Estimates, from a fitted model

# ML-estimated melting temperature T_m [K]; ML-estimated formation enthalpy [eV/atom]; ML-estimated highest phonon frequency [cm⁻¹]; ML-estimated bulk modulus [GPa]
Rb2H5Cl7 is 319 -1.18 1700 10.0
Cs2Fe2AuI9 is 645 -0.73 220 11.6
Ti2Al9W5 is 1934 -0.25 410 168
Fe3Ge9S2O10 is 1020 -1.20 680 53
SmMn2Ag2F9 is 1021 -2.82 500 71
K9SbTe6 is 981 -1.02 180 14.8
Cs3ScI6 is 917 -1.68 190 10.8
RbCdI3 is 664 -1.13 150 14.9